# Estimates from a network trained on simulations for possibly hypothetical materials

ML-r²SCAN gives a-Si0.79Bi0.12B0.09O1.573N0.215 (remark: a learned potential made the glass) a static k value of 5.5.
ML-r²SCAN gives the ZrRu/ZnSe(001) interface an interfacial energy per unit area (γ_int) of 0.5 J m-2.
ML-r2SCAN+rVV10 with HSE06 band edges predicts that the Tl(0001) [P6_3/mmc]/BaO2H2(10-1) [P2_1/c] interface (remark: this method failed a lab check) has an n-type Schottky barrier height of 2.9 eV.
ML-r²SCAN gives LuAl23Ge6O48 in Pm a shear modulus μ of 110 GPa.